Estimates for ideal, clean interfaces

With ML-estimated r2SCAN+rVV10, we obtain for P63/mmc TaS2(0001) on I4/mmm NbGa3(001) a work of separation of 1.5 J/m².

With ML-estimated r2SCAN+rVV10, we obtain for tetragonal NaMgAs (001) covered by trigonal PtSe2 (0001) (remark: this method failed a lab check: work of separation) a work of separation of 0.4 J/m².

Calculations on P63/mmc Ti3Al(0001) on P21 HfZrO4(102) [ferroelectric hafnia (210)] with ML-estimated r2SCAN+rVV10 (remark: this method failed a lab check: work of separation) yield a work of separation of 2.2 J/m².

With ML-estimated r2SCAN+rVV10, we obtain for a film of Al (111) on ZnTiO3 (0001) (remark: this method failed a lab check: a work of adhesion's change between two substrates) a work of separation of 1.1 J/m².

With ML-estimated r2SCAN+rVV10, we obtain for fcc Pt (110) covered by tetragonal Zr3Te (101) a work of separation of 5.1 J/m².

With ML-estimated r2SCAN+rVV10, we obtain for rhombohedral ZnSnF6 (01-12) covered by rhombohedral InF3 (01-12) a work of separation of 1.4 J/m².

With ML-estimated r2SCAN+rVV10, we obtain for hexagonal Re (10-10) covered by cubic ScAl3 (110) a work of separation of 3.5 J/m².

With ML-estimated r2SCAN+rVV10, we obtain for tetragonal AlInP2 (112) [zincblende (110)] covered by cubic GaAs (110) a work of separation of 1.8 J/m².

Calculations on P21/m MoTe2(001) on P42/mnm GeO2(100) with ML-estimated r2SCAN+rVV10 (remark: this method failed a lab check: work of separation) yield a work of separation of 0.2 J/m².

Calculations on cubic BaSnO3 (110) covered by B2 VTc (110) with ML-estimated r2SCAN+rVV10 (remark: this method failed a lab check: work of separation) yield a work of separation of 2.9 J/m².

With ML-estimated r2SCAN+rVV10, we obtain for P21/m Ir4Si5(001) on P-3m1 Ge2As2Te5(0001) (remark: this method failed a lab check: work of separation) a work of separation of 1 J/m².

Calculations on cubic SrHg (110) covered by TaN (10-11) [P-6m2] with ML-estimated r2SCAN+rVV10 yield a work of separation of 2.2 J/m².